Rough figures, taken from calculations and perturbed at random.

The E_rel (lowest found at r = 4.45 Å, q = -2, zero at the nearest pair) obtained with approximate DFT (r2SCAN) for a defect pair of a substitutional carbon impurity at the oxygen site and a substitutional tin impurity at the hafnium site in baddeleyite-type HfO2 is about 0.8 eV.
Modelling the interface between Tl(0001) and La2O3(0001) (remark: this method failed a lab check: a work of adhesion's change between two substrates) with approximate r2SCAN+rVV10, one finds that the reversible work per unit area to separate the interface into two free surfaces is 0.98 J m-2.
The approximate HSE06+SOC prediction for the valence band offset (first layer relative to the second layer) of Cd0.4375Mg0.5625Se/CdS0.9375Te0.0625 (substrate: InP(001)) is about 0.02 eV.
Result for a vacant arsenic site in GaAs (remark: v_As can rearrange into a lower defect), approximate hybrid DFT (HSE06) level, charge-state transition level (-/+) referenced to the VBM: 0.8 eV.
Going by approximate DFT (r2SCAN), the segregation energy per defect for a Σ11(332) grain boundary in Mo with substitutional O at the loose site should be -0.6 eV.
Approximate DFT (r2SCAN) puts the energy of vacancy formation for diffusion of aluminum-site tantalum via aluminum vacancies in Al at about 0.70 eV.
If you need the metastable charge-state transition level (+/2+) referenced to the VBM for a defect pair of a substitutional carbon impurity at the oxygen site and a substitutional lanthanum impurity at the aluminum site in α-Al2O3 (No. 167) (remark: the host may rearrange around C_O–La_Al(+2)), approximate DFT (r2SCAN) gives about 2.88 eV.
Approximate hybrid DFT (HSE06) segregation energy from bulk Ge for H_i at the GaAs/Ge(001) heterointerface (incorporated dose: 1.55x10^14 at/cm2) (remark: another sort of site lies lower): -0.11 eV.
